Machine-learning estimates, not calculations

hexagonal AuSn(101̄1) on top of orthorhombic Pt₂Ge₃(201) / estimated r²SCAN+rVV10 / work of separation 1.69 J/m^2
orthorhombic Ca₃SiO(100) on top of orthorhombic antiperovskite Ca₃AsN(100) / estimated r²SCAN+rVV10 / work of separation 2.07 J/m^2
orthorhombic BiVO₄(001) on top of rhombohedral RbTbSe₂(101̄4) / estimated r²SCAN+rVV10 / work of separation 0.61 J/m^2
orthorhombic Y₄C₅(010) on top of cubic AcH₂(111) / estimated r²SCAN+rVV10 / work of separation 1.76 J/m^2
MoSi2-type TaNi₂(001) on top of tetragonal Y₂BiO₂(001) / estimated r²SCAN+rVV10 / work of separation 2.93 J/m^2
Pm-3m Pd3Sn(111) on P63/mmc CuScO2(10-10) / estimated r²SCAN+rVV10 (remark: this method failed a lab check: work of separation) / work of separation 0.9 J/m^2
orthorhombic antiperovskite Ba₃GeO(010) on top of rhombohedral LaAlO₃(011̄2) / estimated r²SCAN+rVV10 / work of separation 2.67 J/m^2
P42/mnm MgH2(110) on Fm-3m K2O(111) / estimated r²SCAN+rVV10 / work of separation 0.31 J/m^2
cubic Co₂MnSi(110) on top of cubic AuZn(111) / estimated r²SCAN+rVV10 / work of separation 2.66 J/m^2
ferroelectric orthorhombic HfO₂(100) on top of trigonal MgI₂(0001) / estimated r²SCAN+rVV10 / work of separation 0.26 J/m^2
cubic CoAl(110) on top of rhombohedral AlF₃(011̄2) / estimated r²SCAN+rVV10 (remark: this method failed a lab check: work of separation) / work of separation 0.46 J/m^2
α-Al(110) on top of C49 ZrSi₂(021) / estimated r²SCAN+rVV10 / work of separation 1.98 J/m^2
I41/amd YSi2(001) on I4/mmm Pt2Si(100) / estimated r²SCAN+rVV10 / work of separation 2.93 J/m^2
CsCl-type NdZn(110) on top of C-type Lu₂O₃(110) / estimated r²SCAN+rVV10 (remark: this method failed a lab check: work of separation) / work of separation 1.64 J/m^2
Fd-3m HfW2(111) on P-3m1 HfTe2(0001) / estimated r²SCAN+rVV10 / work of separation 1.92 J/m^2
orthorhombic Ni₃B(010) on top of hexagonal TiB₂(0001) / estimated r²SCAN+rVV10 / work of separation 5.98 J/m^2
cubic Fe(110) on top of tetragonal BaTe₃(100) / estimated r²SCAN+rVV10 (remark: this method failed a lab check: work of separation) / work of separation 2 J/m^2
cubic ErSb(100) on top of orthorhombic Hf₃AlN(010) / estimated r²SCAN+rVV10 / work of separation 2.34 J/m^2
trigonal Sb₂Te(0001) on top of cubic AlSb(111)A / estimated r²SCAN+rVV10 (remark: this method failed a lab check: work of separation) / work of separation 0.62 J/m^2
P63/mmc CrSb(0001) on Pm-3m ZrRu(110) / estimated r²SCAN+rVV10 / work of separation 2.83 J/m^2
Fm-3m Pb(100) on P4/mmm TiAl(101) / estimated r²SCAN+rVV10 / work of separation 1.75 J/m^2
C15 MgCu₂(110) on top of cubic Mo₃Si(110) / estimated r²SCAN+rVV10 / work of separation 4.78 J/m^2
rhombohedral Ni₃C(112̄3) on top of monoclinic ScTaO₄(010) / estimated r²SCAN+rVV10 (remark: this method failed a lab check: work of separation) / work of separation 1.14 J/m^2
orthorhombic Nb₂C(100) on top of tetragonal Ta₃B₂(100) / estimated r²SCAN+rVV10 / work of separation 4.74 J/m^2